Estimates for ideal, clean interfaces

Ni(111) bonded to paratellurite-structured TeO2(101)
functional: ML-estimated r2SCAN+rVV10
remark: this method failed a lab check: a work of adhesion's change between two substrates
interfacial work of separation: 1.36 J/m^2

cubic YZn(110)/bcc Cr(100) interface
functional: ML-estimated r2SCAN+rVV10
interfacial work of separation: 2.56 J/m^2

D03 Fe3Si(100)/Ruddlesden-Popper Ca3Ti2O7(100) interface
functional: ML-estimated r2SCAN+rVV10
remark: this method failed a lab check: work of separation
interfacial work of separation: 1.61 J/m^2

tetragonal TiAl3(001)/cubic Cs2TeBr6(100) interface
functional: ML-estimated r2SCAN+rVV10
remark: this method failed a lab check: work of separation
interfacial work of separation: 0.42 J/m^2

hexagonal Cd(10-11)/δ-NbN(100) interface
functional: ML-estimated r2SCAN+rVV10
interfacial work of separation: 1.13 J/m^2

rutile RuO2(110)/cubic Ge(100) interface
functional: ML-estimated r2SCAN+rVV10
remark: this method failed a lab check: work of separation
interfacial work of separation: 2.07 J/m^2

WC-type ZrTe(10-10)/orthorhombic Sr2Ge(100) interface
functional: ML-estimated r2SCAN+rVV10
remark: this method failed a lab check: work of separation
interfacial work of separation: 0.87 J/m^2

MAX-phase Ti2AlN(0001)/cubic Fe(110) interface
functional: ML-estimated r2SCAN+rVV10
interfacial work of separation: 5.3 J/m^2

cubic HfC(100)/C49 ZrSi2(021) interface
functional: ML-estimated r2SCAN+rVV10
interfacial work of separation: 2.08 J/m^2

Pnma HfSi(210) on Cmcm InBr(010)
functional: ML-estimated r2SCAN+rVV10
remark: this method failed a lab check: work of separation
interfacial work of separation: 0.7 J/m^2

Immm V3B4(110) on Fm-3m HoTe(100)
functional: ML-estimated r2SCAN+rVV10
interfacial work of separation: 2.09 J/m^2

CrB-type TaB(111)/chalcopyrite AgGaTe2(110) interface
functional: ML-estimated r2SCAN+rVV10
remark: this method failed a lab check: work of separation
interfacial work of separation: 1.73 J/m^2

hexagonal Dy(0001)/orthorhombic ZrSi(010) interface
functional: ML-estimated r2SCAN+rVV10
interfacial work of separation: 2.78 J/m^2

orthorhombic PtGe2(110)/B27-TiB(001) interface
functional: ML-estimated r2SCAN+rVV10
interfacial work of separation: 3.2 J/m^2

cubic GaP(110)/orthorhombic HfGeTe4(010) interface
functional: ML-estimated r2SCAN+rVV10
interfacial work of separation: 0.35 J/m^2

hexagonal Tm(10-10)/cubic YMg(110) interface
functional: ML-estimated r2SCAN+rVV10
interfacial work of separation: 1.96 J/m^2

cubic C(100)/tetragonal LaOCl(001) interface
functional: ML-estimated r2SCAN+rVV10
interfacial work of separation: 0.47 J/m^2

Pm-3m Na3OCl(110) on I-42d AgGaSe2(101)
functional: ML-estimated r2SCAN+rVV10
interfacial work of separation: 0.7 J/m^2

orthorhombic BaPd(010)/tetragonal YSi2(001) interface
functional: ML-estimated r2SCAN+rVV10
interfacial work of separation: 1.37 J/m^2

monoclinic Pt3Si(11-1)/trigonal GaPO4(10-10) interface
functional: ML-estimated r2SCAN+rVV10
remark: this method failed a lab check: work of separation
interfacial work of separation: 0.74 J/m^2

Cmmm Ta5B6(010) on P-3m1 SnS2(0001)
functional: ML-estimated r2SCAN+rVV10
remark: this method failed a lab check: work of separation
interfacial work of separation: 1.97 J/m^2

tetragonal TaP(101)/WC-type ZrTe(10-10) interface
functional: ML-estimated r2SCAN+rVV10
interfacial work of separation: 0.71 J/m^2

Pm-3m Ca3SnO(110) on R-3c AlF3(01-12)
functional: ML-estimated r2SCAN+rVV10
interfacial work of separation: 0.61 J/m^2

tetragonal NbAs(001)/tetragonal VNi3(001) interface
functional: ML-estimated r2SCAN+rVV10
interfacial work of separation: 5.04 J/m^2

rhombohedral Ni3S2(10-11)/cubic LaPt2(110) interface
functional: ML-estimated r2SCAN+rVV10
interfacial work of separation: 2.06 J/m^2

bcc Nb(110)/α-V3S(110) interface
functional: ML-estimated r2SCAN+rVV10
interfacial work of separation: 3.89 J/m^2

Fd-3m PrMg2(111) on P6/mmm YSi2(10-11)
functional: ML-estimated r2SCAN+rVV10
interfacial work of separation: 2.03 J/m^2

Sr(001) bonded to rock salt-structured VC(110)
functional: ML-estimated r2SCAN+rVV10
remark: this method has passed no lab check, and failed one on pairs that react
interfacial work of separation: 2.46 J/m^2

Pm-3m TiIr3(110) on F-43m HoAuSn(110)
functional: ML-estimated r2SCAN+rVV10
remark: this method failed a lab check: work of separation
interfacial work of separation: 3.73 J/m^2

Pbcn W2C(010) on R3m NiS(02-21)
functional: ML-estimated r2SCAN+rVV10
interfacial work of separation: 3.35 J/m^2

β-Mn-type Mo3Al2C(100)/rhombohedral LiPb(10-11) interface
functional: ML-estimated r2SCAN+rVV10
interfacial work of separation: 2.28 J/m^2

tetragonal NbP(103)/C40 NbGe2(10-10) interface
functional: ML-estimated r2SCAN+rVV10
interfacial work of separation: 2.55 J/m^2